Estimates for ideal, clean interfaces

crystal  theory  work of separation (WoS) [J/m^2]
indium nitride (10-10) with a BaMg2Bi2(10-11) overlayer  ML-r2SCAN+rVV10  1.2
Ba2PCl(10-14) with a Te2SO7(010) overlayer  ML-r2SCAN+rVV10  0.5